Machine-learning estimates:

formula; space group; system; functional; remark; result
intermetallic Zr2Mn3Be4Bi; #29; -; ML-DFT (r2SCAN); -; resistivity times mean free path 42 ×10⁻¹⁶ Ω m²
Mg3O(SO4)2; #11; -; ML-r2SCAN shifted to the HSE06 gap; -; onset of direct absorption at 10 per μm 8.9 eV
sodium magnesium mercury phosphide (Na6Mg6Hg3P14); #13; absolute temperature 300 K; ML-DFT (r2SCAN); -; median speed (heat carriers) 2.2 km/s
intermetallic FeCo3Ni3; #160; -; ML-DFT (r2SCAN); -; plasmonic quality −ε1/ε2 at 633 nm 0.4
Sr6Mn2Fe2Ni3B6; #8; -; ML-DFT (r2SCAN); -; elastic constant (C13) 18 GPa
Ge3ZrO8; #1; O vacancy defect; ML-hybrid DFT (HSE06); further charges may be stable; transition level below conduction band (+1/0) 2.9 eV
YNi2In3; P6/mmm; -; ML-DFT (r2SCAN); -; elastic constant (C44) 51 GPa
scandium titanium silicide (Sc3TiSi3); #12; -; ML-DFT (r2SCAN); -; absorption of a small sphere in water (400 to 700 nm) 15 μm²/μm³
Co on c-BN(001); -; -; ML-r2SCAN with HSE06 band edges; this method failed a lab check; hole barrier 2.5 eV
Mg2Nb2Ag5Al; P4mm; -; ML-DFT (PBEsol); -; density 7.8 g/cm³
hafnium tantalum vanadium nitride (HfTa3V3N); #123; -; ML-DFT (r2SCAN); -; net magnetic moment 0.00 μB per atom
intermetallic Ni4Zn3Ga2; #123; -; ML-r2SCAN+rVV10; -; states at Fermi level 0.41 per eV per atom